# Machine-learning estimates

We ran ML-PBEsol on TiMoC2 (space group P6_3/mmc) and found that its modulus of rigidity is 221 GPa. When V2PdB (space group P6_3/mmc) is calculated with ML-PBEsol, the modulus of rigidity is 84 GPa. We ran ML-r2SCAN on CeIrSiO (space group P4/nmm) and found that its modulus of rigidity is 65 GPa. When MnCoRhZn (space group F-43m) is calculated with ML-r2SCAN, the modulus of rigidity is 75 GPa. When La15Se9S6N5 (space group P2_1/c) is calculated with ML-r2SCAN+rVV10, the modulus of rigidity is 32.3 GPa. We ran ML-r2SCAN+rVV10 on MnC4N4H20Sb2 (space group P-1) and found that its modulus of rigidity is 5.7 GPa. We ran ML-r2SCAN on La2Ta2O7Br2 (space group C2/m) and found that its modulus of rigidity is 45.6 GPa. When CaRhPd2In4 (space group R-3m) is calculated with ML-r2SCAN, the modulus of rigidity is 29.0 GPa.